amorphous Ge–Si–Se–S (26 at.% Ge, 15 at.% Si, 37 at.% Se and 22 at.% S)
functional: an ML model of a learned potential
density (d): 3.45 g cm⁻³

amorphous Ge–Sb–Se–S (46 at.% Ge, 25 at.% Sb, 2 at.% Se and 27 at.% S)
functional: an ML model of a learned potential
density (d): 4.62 g cm⁻³

amorphous Si-Sc-La-O-N (cation ratio Si:Sc:La = 73:22:5, N/(N+O) = 0.21)
functional: an ML model of a learned potential
density (d): 2.96 g cm⁻³

amorphous Si54Ta29Y17 oxynitride with 9% N
functional: an ML model of a learned potential
density (d): 4.42 g cm⁻³

amorphous As–Te–S (16 at.% As, 39 at.% Te and 45 at.% S)
functional: an ML model of a learned potential
density (d): 4.19 g cm⁻³

amorphous As89Y11 oxynitride with 13% N
functional: an ML model of a learned potential
density (d): 4.00 g cm⁻³

amorphous Si50Ta42Ti8 oxynitride with 14% N
functional: an ML model of a learned potential
density (d): 4.52 g cm⁻³

amorphous silicon aluminum yttrium oxide (Al/(Si+Al+Y) = 0.14, Y/(Si+Al+Y) = 0.03)
functional: an ML model of a learned potential
density (d): 2.30 g cm⁻³

amorphous Al16Ge9Se32S43
functional: an ML model of a learned potential
density (d): 3.00 g cm⁻³

amorphous As35Ge15Te44Se6
functional: an ML model of a learned potential
density (d): 5.06 g cm⁻³

amorphous Al38Ta29La18Si15 oxide
functional: an ML model of a learned potential
density (d): 5.17 g cm⁻³

amorphous Ga–Ge–As (24 at.% Ga, 26 at.% Ge and 50 at.% As)
functional: an ML model of a learned potential
density (d): 4.81 g cm⁻³

amorphous Ge-Sc-Y-O-N (cation ratio Ge:Sc:Y = 80:14:6, N/(N+O) = 0.21)
functional: an ML model of a learned potential
density (d): 3.93 g cm⁻³

amorphous Ge–As–Te–Se (8 at.% Ge, 27 at.% As, 51 at.% Te and 14 at.% Se)
functional: an ML model of a learned potential
density (d): 5.11 g cm⁻³

amorphous Al–As–Sb–Se–S (5 at.% Al, 6 at.% As, 18 at.% Sb, 10 at.% Se and 61 at.% S)
functional: an ML model of a learned potential
density (d): 3.46 g cm⁻³

amorphous SrSiScOx (Sr:Si:Sc = 52:40:8)
functional: an ML model of a learned potential
density (d): 3.72 g cm⁻³

amorphous Si–As–Sb–Se (7 at.% Si, 25 at.% As, 8 at.% Sb and 60 at.% Se)
functional: an ML model of a learned potential
density (d): 4.17 g cm⁻³

amorphous Si-Y-Sc-O-N (cation ratio Si:Y:Sc = 76:18:6, N/(N+O) = 0.38)
functional: an ML model of a learned potential
density (d): 3.22 g cm⁻³

amorphous Al-Mg-Sc-Y-O-N (cation ratio Al:Mg:Sc:Y = 50:22:18:10, N/(N+O) = 0.06)
functional: an ML model of a learned potential
density (d): 3.39 g cm⁻³

amorphous AlSiLaTaOx (Al:Si:La:Ta = 39:36:22:3)
functional: an ML model of a learned potential
density (d): 3.69 g cm⁻³

amorphous Ga-Y-Sc-O-N (cation ratio Ga:Y:Sc = 80:15:5, N/(N+O) = 0.38)
functional: an ML model of a learned potential
density (d): 4.56 g cm⁻³

amorphous Si58Mg42 oxynitride with 20% N
functional: an ML model of a learned potential
density (d): 2.69 g cm⁻³

amorphous Sb30As14Se56
functional: an ML model of a learned potential
density (d): 4.96 g cm⁻³

amorphous As26Ga4Se23S47
functional: an ML model of a learned potential
density (d): 3.30 g cm⁻³